crystal	symmetry	case	method	remark	result
Pnma Sb2S3(100) on R-3 MgTiO3(01-12), fit 2	-	-	ML-r2SCAN+rVV10 with HSE06 band edges	-	E$_v$(Sb$_2$S$_3$) - E$_v$(MgTiO$_3$) 2.20 eV
AgCu$_2$P$_2$O$_8$	Fddd, No. 70	-	ML-r2SCAN meta-GGA	-	predicted E$_{gap}$ 0.27 eV
Ti2GeAl3	R-3m	(12-32) surface	ML-r2SCAN meta-GGA	-	work function 4.17 eV
ordered Ag$_3$In$_{0.25}$Al$_{0.75}$	P4/mmm, No. 123	-	ML-r2SCAN meta-GGA	-	Drude plasma energy ħΩ_p 7.83 eV
AuGa on InP(001)	-	-	ML-r2SCAN meta-GGA	-	energy per unit interface area 0.59 J m⁻²
Fm-3m HoTe(100) on Cm InGa3N4(010) [wurtzite (11-20)]	-	-	ML-r2SCAN+rVV10 with HSE06 band edges	this method failed a lab check; 4f levels left out	n-type SBH 0.12 eV
Al$_{0.4375}$Ga$_{0.5625}$As$_{0.3125}$P$_{0.6875}$/GaAs heterojunction grown on GaAs$_{0.1875}$P$_{0.8125}$(001)	-	-	ML-HSE06+SOC	this method failed a lab check	E$_c$(GaAs) - E$_c$(Al$_{0.4375}$Ga$_{0.5625}$As$_{0.3125}$P$_{0.6875}$) 0.13 eV
Ca3Sb3N7	P2/c	-	ML-r2SCAN meta-GGA	-	ε$_∞$ 5.92